MgHfB2O6 (C2/c, #15) / ML-r2SCAN+U / mean atomic volume: 9.68 A^3/atom
AgIrLi2 (Pc, #7) / ML-r2SCAN (remark: probably metallic, and in good metals electrons carry most of the heat) / minimum lattice thermal conductivity: 0.721 W m-1 K-1
Sc3OSe (Cmcm, #63) / ML-r2SCAN / unscreened Drude plasma frequency ħω_p: 2.67 eV
NiSr2Si2O7 (P-1, #2) / ML-r2SCAN / A_U: 0.73
BiAlTe (Cm), Bi vacancy, in the growth that favours it most / ML-r2SCAN+rVV10 with HSE06 band edges (remark: further charges may be stable) / formation energy (charge +1, Fermi level at VBM): 1.17 eV
RhIrHg3Cu6Fe3Mg18 (Pmm2, #25) / ML-r2SCAN / DOS at the Fermi level: 0.351 per eV per atom
Rh2Os2Cr (R-3m, #166) / ML-r2SCAN / imaginary part of the dielectric constant due to interband transitions at 3 eV: 26.4
CrPaIr2 (Pmm2) / ML-r2SCAN / A_U: 0.66
TiHf2Ba3Br18 (P6322, #182) / ML-r2SCAN+rVV10 / transverse sound velocity: 1.30 km/s
Al2BeCs2I4O15 (P63, #173) / ML-r2SCAN with spin–orbit coupling / r2SCAN band gap with spin-orbit coupling: 4.22 eV
Sr3P6O6N8 (P3m1, #156) / ML-r2SCAN shifted to the HSE06 gap / n_c(589 nm): 1.86
HfF4 (P42/m) / ML-HSE06 / sub-bandgap reflectance: 0.0505
MgAg6In (P4/mmm) / ML-r2SCAN / bulk resistivity × electron mean free path: 10.5 ×10⁻¹⁶ Ω m²
Rb6TeCl4 (R-3c, #167) / ML-r2SCAN+rVV10 / predicted smallest valence-to-conduction band separation at the same k-point: 2.07 eV
Ca11Ge9Sb16 (P1, #1) / ML-r2SCAN with spin–orbit coupling / valence-band spin splitting Δ_v: 19.45 meV
Mg2Pd9Tl (C2/c) / ML-r2SCAN / solar absorptance α_s (opaque): 35.0 %
Sn2Zn (P-3m1, #164) / ML-r2SCAN / transverse sound velocity: 1.51 km/s
Al2Ba3F12 (Pnnm, #58), S atom occupying a F lattice site / ML-r2SCAN with HSE06 band edges (remark: further charges may be stable) / acceptor level (-/0) below E_c: 4.53 eV
RaGa3Pd2F9 (I4/mmm) / ML-r2SCAN shifted to the HSE06 gap / real part of the complex refractive index at 589 nm: 2.08
BiPd4Mn (C2/m, #12) / ML-r2SCAN / A_U: 2.57
HfAgRbSe3 (P21/m, #11) / ML-r2SCAN with spin–orbit coupling / valence-band spin-splitting constant: 0.0000 eV Å
P4/nmm SrHCl(001) on Fd-3m La2Hf2O7(110) / ML-r2SCAN+rVV10 / shortest nearest-neighbor distance across the interface: 2.60 Å
Mg2CuRh5N2 (P4/mbm, #127) / ML-r2SCAN / resistivity–mean free path product along the best axis: 7.9 ×10⁻¹⁶ Ω m²
Mo2LaRbO8 (C2/m, #12), at T = 300 K / ML-r2SCAN / percentage contribution of tunneling to thermal conductivity: 20.6